ML estimates for real and hypothetical materials (not first-principles results).

We ran ML-r²SCAN on Cu2GeO3 (space group C2/m, No. 12) and found that its predicted energy band gap is 0.4 eV. When Sr4CrMoO8 (space group C2/m, No. 12) is calculated with ML-r2SCAN+U, the bulk modulus K is 138 GPa.